Estimated by a model fitted to DFT

surrogate HSE06 predicts that Ge on the Zr sublattice and the In_Zr substitutional defect on neighbouring sites in monoclinic ZrO2 (space group P21/c) has a binding energy when E_F lies at the conduction band's bottom of -0.18 eV.

surrogate HSE06 gives Ca replacing a Ga atom paired with a Zn atom occupying a Ga site in zinc-blende GaAs an energy lowering upon pairing, Ca_Ga(-1) + Zn_Ga(-1) → Ca_Ga–Zn_Ga(-2) of -0.29 eV.

ML-HSE06 predicts that a complex of a missing oxygen atom and a lithium interstitial in hexagonal La2O3 has a stabilization energy of the pair in v_O(+2) + Li_i(+1) → v_O–Li_i(+3) of -0.17 eV.

estimated HSE06 gives a single K interstitial immediately neighbouring a single Zn atom replacing Si in α-quartz SiO2 a pair binding energy (Zn_Si(0) + K_i(+1) → Zn_Si–K_i(+1)) of 1.08 eV.

estimated HSE06 gives the 1NN complex of a single N interstitial with a single N interstitial in monoclinic HfO2 a defect-pair binding energy for N_i(0) + N_i(0) → N_i–N_i(0) of 1.87 eV.

surrogate HSE06 predicts that interstitial Be next to interstitial H in zinc-blende InP (space group F-43m) has a binding energy (positive if they attract) (Fermi level at mid-gap) of 0.5 eV.

ML-estimated HSE06 predicts that the first-neighbour pair formed by the Mn-on-Zr substitution and Li occupying one Hf site in Hf0.5Zr0.5O2 in hafnia's polar orthorhombic form, with Hf and Zr in alternate (001) planes has a complex binding energy for total charge +2 of 0.72 eV.

estimated HSE06 gives the As_Hf-P_Si pair in hafnon, HfSiO4 a binding energy for As_Hf(+1) + P_Si(+1) → As_Hf–P_Si(+2) of -0.1 eV.

ML-HSE06 gives the Mo-on-Ga substitution paired with a single Zr atom replacing Ga at nearest-neighbour distance in beta-Ga2O3 a binding energy with pair and constituents neutral of 0.08 eV.

surrogate HSE06 gives the C_i-F_i complex in rutile SnO2 a binding energy at E_F = the conduction band's bottom of 0.86 eV.

surrogate HSE06 gives a Ba_Ga substitution next to a Zr_Ga substitution in zinc-blende GaSb a complex binding energy for total charge 0 of 0.22 eV.

estimated HSE06 gives Be replacing a Si atom paired with an O atom at an interstitial site in silicon a complex binding energy for total charge -1 of 0.51 eV.

ML-predicted HSE06 predicts that a Na interstitial beside substitutional Na on the Sc sublattice in cubic Sc2O3 has a binding energy associated with Na_Sc(0) + Na_i(+1) → Na_Sc–Na_i(+1) of 0.38 eV.

ML-estimated HSE06 predicts that the nearest-neighbour configuration of Ca occupying one Al site and La on the Al sublattice in wurtzite AlN has a binding energy associated with Ca_Al(0) + La_Al(+1) → Ca_Al–La_Al(+1) of 0.31 eV.

ML-HSE06 predicts that a N atom at an interstitial site beside Zr substituting for Zn in wurtzite ZnO has a charge-neutral pair binding energy of 2.53 eV.

ML-HSE06 gives one P atom in place of a host Ge atom in the first coordination shell of substitutional Nb on the Si site in zinc-blende SiGe (an ordered alloy) a E_B (neutral) of 1.01 eV.

estimated HSE06 predicts that Ni on Y's site next to interstitial Ni in cubic Y2O3 has a binding energy, neutral complex from neutral partners of 2.79 eV.

surrogate HSE06 gives Be at a site normally held by Zn directly beside the H interstitial in zinc-blende ZnSe (space group F-43m) a fixed-charge binding energy (q = -1) of 0.34 eV.

surrogate HSE06 predicts that the first-neighbour pair formed by the S-on-O substitution and a single N atom replacing O in crystalline InGaZnO4, with Ga and Zn ordered in rows has a binding energy associated with N_O(+4) + S_O(+1) → N_O–S_O(+5) of 0.25 eV.

ML-HSE06 gives a single Zr atom replacing Al and Nb occupying one Al site side by side in α-Al2O3 a stabilization energy of the pair in Nb_Al(+2) + Zr_Al(+1) → Nb_Al–Zr_Al(+3) of -0.71 eV.

surrogate HSE06 gives substitutional gallium on the germanium sublattice paired with an iodine atom occupying an oxygen site in argutite (GeO2) an association energy for Ga_Ge(-1) + I_O(+1) → Ga_Ge–I_O(0) of 0.71 eV.

ML-predicted HSE06 predicts that a single Cu interstitial paired with the Mo-on-Si substitution at nearest-neighbour distance in 3C-SiC has a binding energy with the Fermi level at mid-gap of 0.21 eV.

ML-HSE06 predicts that La on Si's site next to interstitial H in beta-Si3N4 (space group P63/m) has a binding energy of the pair in charge state +1 of 0.87 eV.

surrogate HSE06 gives a nearest-neighbor pair of nitrogen replacing an oxygen atom and potassium replacing an indium atom in bixbyite In2O3 (space group Ia-3) a charge-neutral pair binding energy of 3.43 eV.